Properties predicted by machine learning for real and hypothetical materials

formula, space group, system, functional, remark, result
In₄Sn₃O₁₂ (indium tin oxide), "P1, #1", "Gd dopant on an In site (Gd_In), in the growth limit that most favours this defect", ML-r2SCAN with HSE06 band edges, further charges may be stable, ΔHf (EF = E_VBM + Eg/2) 0.0 eV
Ge1 Ni1 O3, "P1̄, #2", "O monovacancy (V_O), in the growth limit that most favours this defect", ML-r2SCAN with HSE06 band edges, further charges may be stable, ΔHf (EF = E_VBM + Eg/2) 1.1 eV
Ag1 In1 S1 Se1, "Cc, #9", "H dopant on a S site (H_S), in the growth limit that most favours this defect", ML-r2SCAN+rVV10 with HSE06 band edges, further charges may be stable, ΔHf (EF = E_VBM + Eg/2) 1.5 eV
SrSi7Sb10, P1, "Sn on Sb's site, in the growth that favours it most", ML-r2SCAN with HSE06 band edges, further charges may be stable, ΔHf (EF = E_VBM + Eg/2) 0.6 eV
Ga4 P3 Sb1, "P4̄3m, #215", "Sb-on-Ga antisite defect (Sb_Ga), in the growth limit that most favours this defect", ML-r2SCAN with HSE06 band edges, further charges may be stable, ΔHf (EF = E_VBM + Eg/2) 1.9 eV
CuBe₂AlTe₄ (copper beryllium aluminum telluride), "I4̄2m, #121", interstitial Ag atom (Agᵢ), "an ML model of the study of a defect (r2SCAN+rVV10, against HSE06's band edges)", further charges may be stable, "formation energy of the defect with the Fermi level at mid-gap, under growth conditions that favour it 2.2 eV"
Zr₂TiS₆ (zirconium titanium sulfide), "C2/m, #12", "P dopant on a S site (P_S), in the growth limit that most favours this defect", ML-r2SCAN+rVV10 with HSE06 band edges, further charges may be stable, ΔHf (EF = E_VBM + Eg/2) 1.6 eV
Sc₆MoO₁₂ (scandium molybdenum oxide), "R3̄, #148", "native O interstitial (Oᵢ), in the growth limit that most favours this defect", ML-r2SCAN with HSE06 band edges, further charges may be stable, ΔHf (EF = E_VBM + Eg/2) 2.5 eV
Ba₃SrTi₄O₁₂ (barium strontium titanium oxide), "I4mm, #107", Nb dopant on a Ti site (Nb_Ti), "an ML model of the study of a defect (r2SCAN, against HSE06's band edges, with one trapped carrier's self-interaction removed)", further charges may be stable, "formation energy of the defect with the Fermi level at mid-gap, under growth conditions that favour it -0.8 eV"
sodium zinc phosphate, "P2₁/c, #14", "Mg dopant on a Na site (Mg_Na), in the growth limit that most favours this defect", ML-r2SCAN with HSE06 band edges, further charges may be stable, ΔHf (EF = E_VBM + Eg/2) 0.1 eV
zinc diphosphide, "P2₁/c, #14", "Te dopant on a P site (Te_P), in the growth limit that most favours this defect", ML-r2SCAN with HSE06 band edges, further charges may be stable, ΔHf (EF = E_VBM + Eg/2) 1.5 eV
Mo1 O6 Te1 Zn1, "P2₁2₁2, #18", "Al dopant on a Zn site (Al_Zn), in the growth limit that most favours this defect", ML-r2SCAN+rVV10 with HSE06 band edges, further charges may be stable, ΔHf (EF = E_VBM + Eg/2) 0.1 eV